# Machine-learning estimates

[ML-r²SCAN+U and HSE06] BaNiCr2S8 (R-3, rhombohedral): electronic polarisability = 41.9 Å³ per formula unit
[ML-HSE06] MnTh2O5 (Cmcm): electronic polarisability = 14.5 Å³ per formula unit
[ML-r²SCAN and HSE06] PtInF6 (P-1, triclinic): electronic polarisability = 9.6 Å³ per formula unit
[ML-HSE06] Mg2Sn2As3P (C2, monoclinic): electronic polarisability = 36.5 Å³ per formula unit
[ML-HSE06] Ag5(PO4)Te (P4/nmm, tetragonal): electronic polarisability = 26.4 Å³ per formula unit
[ML-r²SCAN and r²SCAN+rVV10] Ba4TeSeO2 (P2/m, monoclinic): electronic polarisability = 31.9 Å³ per formula unit
[ML-HSE06] InCr3Te3 (P6_3/m, hexagonal): electronic polarisability = 31.9 Å³ per formula unit
[ML-HSE06] CaZnO2 (R-3m): electronic polarisability = 5.43 Å³ per formula unit
[ML-r2SCAN] Bi2Si2O7 (P2_1/c, monoclinic): electronic polarisability = 17.8 Å³ per formula unit
[ML-r²SCAN+U and HSE06] SrCoRuO6 (P312, trigonal): electronic polarisability = 19.0 Å³ per formula unit
[ML-r²SCAN and r²SCAN+rVV10] KSbO3 (P-31c, trigonal): electronic polarisability = 7.3 Å³ per formula unit
[ML-r²SCAN+U and HSE06] CuRuF6 (R-3, rhombohedral): electronic polarisability = 10.0 Å³ per formula unit
[ML-HSE06] SrCaNi6Hg4O18 (R-3m, rhombohedral): electronic polarisability = 51.2 Å³ per formula unit
[ML-r2SCAN] AgCd2InSe4 (P2_1, monoclinic): electronic polarisability = 36.0 Å³ per formula unit
[ML-HSE06] LiSrYS3 (P4_2nm, tetragonal): electronic polarisability = 17.7 Å³ per formula unit
[ML-HSE06] La3Zn3Ge2AsO14 (P321): electronic polarisability = 33.3 Å³ per formula unit